Estimates, from a fitted model

ML-estimated volume per atom [Å³]
O5PSYb 13.27
Cl3CrGd3O6 16.18
Te0.34W0.66O2 14.88
Y2.87Ba0.13GaO6 13.61
AgH6C4S2O 11.87
Cs3Gd4O12Y3 17.36
La3LuS6 24.2
Nb3Ag2OCl6 20.3
F2Fe3H4KP3S12 19.08
Cr2Li2O8Pb 13.06
Br18Pb2Se3V4 30.7
Ba3Bi4S9 27.8
Mo2NiO8Rb2 17.81
Br2Ca3P3 25.3
O6ScTm3 13.72
Co29Cu10Si4Tb3 12.42
TmWO4 12.21
Na2S3 22.4
Pr5Sn3 31.2
AsCa2FeGaO3 14.27
O3Ta2 12.56
Cl2F7O3 14.60
B20Cl2H13P (#2) 10.68
F5LaRb2 19.84